This document contains no calculations or measurements, only machine-learned estimates of what each named method would give. Some random noise has been added.

The short answer is that the surrogate HSE06 binding energy (energy released on pairing) for neutral pair from neutral constituents for As on S's site next to Hf on Mo's site in 2H-MoS2 (P63/mmc) is about 0.3 eV.
For the pairwise binding energy of ML MoSe₂ with one fluorine atom in place of a host Se atom sitting right next to bromine on the Se sublattice (remark: all defects neutral), surrogate HSE06 yields 0.9 eV.
Evaluating the relaxed separation work for a film of Cu (111) on Al-terminated Nb₂AlC (0001) with 6.7 atoms of nitrogen per square nanometre at the interface (remark: not checked against measurements) with surrogate r²SCAN gives 0.9 J/m^2.
Note that the surrogate r²SCAN interface segregation energy (lowest-energy interface site minus semiconductor bulk site) for a-Ga₂O₃ on Ge (100) with substitutional sulfur at the interface (remark: an idealized interface; a learned potential made the glass) is about -1.9 eV.
[surrogate HSE06] The binding energy of the complex for neutral defects (positive means attraction) for sodium on a lattice site next to interstitial hafnium (Na_Si–Hfᵢ) in Si (silicon) is 3.08 eV.
With exchange and correlation described by surrogate r²SCAN, the dopant segregation energy (positive if the dopant prefers the semiconductor interior to every interface site) for interstitial iron at the interface between a-TiO₂ and Ge (100) (remark: an idealized interface; a learned potential made the glass) is -1.0 eV.
For a system consisting of an interstitial chlorine atom at the interface that Si₃Ge (001) forms with a-Ga₂O₃ (remark: an idealized interface; a learned potential made the glass), the surrogate r²SCAN bulk-to-interface transfer energy (dopant energy at the best interface site minus that in the semiconductor) is -2.4 eV.
Our surrogate HSE06 estimate of the binding energy E_b (neutral defects, energy cost of separating the pair) for a nearest-neighbor Al_Si–Ca_Si pair in diamond cubic Si (Fd-3m) is 1.2 eV.
For the binding energy (positive if they attract) (between neutral defects) for the (Ta_i + N_Si) complex in diamond cubic elemental silicon (Fd-3m), the surrogate HSE06 value is about 2.2 eV.
For a system consisting of a F substitutional on N paired with interstitial Li (F_N–Li_i) in BN (#216), the surrogate HSE06 pairing energy (positive means attraction) for neutral pair from neutral constituents is about 1.93 eV.
With surrogate r²SCAN, the work of separation (relaxed separated slabs minus the joined interface, per unit area, with the impurity on its preferred side) for the CuZn (110)/ZrN (001) boundary decorated with nitrogen impurities at 5.3e14 cm⁻² (remark: not checked against measurements) is 1.8 J/m^2.
Result for the Ta₂AlC/Si (111) interface with the O_i defect (remark: an idealized interface), surrogate r²SCAN level, best-site segregation energy: 0.3 eV.
For reference, the surrogate HSE06 pair binding energy for neutral defects (energy cost of separating the pair) for a pair made of a tantalum interstitial and an arsenic atom occupying a silicon lattice site (Ta_{i}–As_{Si}) in zinc-blende SiGe (an ordered alloy) is -0.14 eV.
According to surrogate r²SCAN, the interfacial segregation energy for the ZrIr₂ (relaxed from COD 1522490)/Si (100) interface with vanadium at an interstitial site (remark: an idealized interface) equals -1.2 eV.
For an interstitial molybdenum atom at the interface of Ge (100) with an overlayer of V (remark: an idealized interface), the bulk-to-interface transfer energy (dopant energy at the best interface site minus that in the semiconductor) expected from surrogate r²SCAN is -3.92 eV.
System: tellurium at a site normally held by Si at the junction of Sc₅Si₃ (Mn5Si3 type) and Si (111) (remark: an idealized interface); functional: surrogate r²SCAN; minimum segregation energy (interface minus semiconductor interior, at the most favourable site): -2.4 eV.
We consider a dopant-vacancy complex of composition PV in diamond-cubic germanium with the molybdenum interstitial attached (remark: all defects neutral), for which the surrogate HSE06 incremental interstitial binding energy is about 3.2 eV.
The surrogate r²SCAN number for the work of adhesion (energy per area to part the interface into relaxed surfaces, leaving the impurity where the energy is lower) of Nb (110) on Ta₂C (011̄1) with 3.4 fluorine atoms per square nanometre where the two meet (remark: not checked against measurements) is 2.21 J/m^2.
